Surrogate-model predictions

estimated r2SCAN+rVV10 gives ZrC(100) (Fm-3m)/Co(111) (Fm-3m) a W_sep of 2.98 J/m^2.
estimated r2SCAN+rVV10 gives Zr2Si(101) (I4/mcm)/GaN(10-10) (P6_3mc) (remark: this method failed a lab check: work of separation) a W_sep of 2.74 J/m^2.
estimated r2SCAN+rVV10 gives ZrN(100) (Fm-3m)/PdGe(101) (Pnma) a W_sep of 1.99 J/m^2.
estimated r2SCAN+rVV10 predicts that I4/mmm Ba2PbO4(001) on Fd-3m ZnCr2O4(100) has a W_sep of 1.55 J/m^2.
estimated r2SCAN+rVV10 gives P6/mmm SrPd5(10-10) on I41/a SrZnF4(001) (remark: this method failed a lab check: work of separation) a W_sep of 0.8 J/m^2.
estimated r2SCAN+rVV10 gives IrGe(001) (Pnma)/InN(11-20) (P6_3mc) (remark: this method failed a lab check: work of separation) a W_sep of 2.11 J/m^2.
estimated r2SCAN+rVV10 gives ScNiSb(110) (F-43m)/As2Se3(010) (P2_1/c) a W_sep of 1.21 J/m^2.
estimated r2SCAN+rVV10 gives TaN(10-10) (P-6m2)/TaRu(110) (P4/mmm) a W_sep of 3.76 J/m^2.
estimated r2SCAN+rVV10 gives C2/m Ni3Sn4(100) on P-3m1 Sm2O2Se(01-11) (remark: this method failed a lab check: work of separation) a W_sep of 1.31 J/m^2.
estimated r2SCAN+rVV10 gives P63/mcm Sc5Si3(0001) on P63mc CdBr2(0001) [4H polytype] (remark: this method failed a lab check: work of separation) a W_sep of 1.2 J/m^2.
estimated r2SCAN+rVV10 gives GaN(11-20) (P6_3mc)/RuP2(010) (Pnnm) a W_sep of 2.21 J/m^2.
estimated r2SCAN+rVV10 gives PrH2(110) (Fm-3m)/InPO4(001) (Cmcm) (remark: this method failed a lab check: work of separation) a W_sep of 2 J/m^2.
estimated r2SCAN+rVV10 predicts that C2/m TaAs2(20-1) on P63mc CdS(10-10) (remark: this method failed a lab check: work of separation) has a W_sep of 0.82 J/m^2.
estimated r2SCAN+rVV10 predicts that Nb(110) (Im-3m)/PtSb(10-10) (P6_3/mmc) has a W_sep of 2.97 J/m^2.
estimated r2SCAN+rVV10 gives Fm-3m ZrN(100) on R-3m RbHoO2(10-14) (remark: this method failed a lab check: work of separation) a W_sep of 1.37 J/m^2.
estimated r2SCAN+rVV10 predicts that VTc(111) (Pm-3m)/TiGa3(112) (I4/mmm) has a W_sep of 4.1 J/m^2.